Predictions of a model fitted to DFT for real and hypothetical materials (not first-principles results):

crystal, space group, method, distance to the next valence band [eV]
aluminium vanadate, "P4_2/mcm, tetragonal", ML-r²SCAN, 0.088
As2 Cd1 K2 Sr1, "Pmc2_1, orthorhombic", ML-r2SCAN+rVV10, 0.010
Cl1 Hg1 Se1, "C2/m, monoclinic", ML-r2SCAN+rVV10, 0.622
SnAc2Br2, R-3m, ML-r2SCAN+rVV10, 0.000
As2 Be1 F4 H8, "Pnma, orthorhombic", ML-r2SCAN+rVV10, 0.000
Ba2 Bi1 K3 Te9 Zr2, "Pnma, orthorhombic", ML-r2SCAN+rVV10, 0.000
H1 O3 Sb1, "P2_1/c, monoclinic", ML-r2SCAN+rVV10, 0.002
SrV2O2F8, P-1, ML-r2SCAN+rVV10, 0.011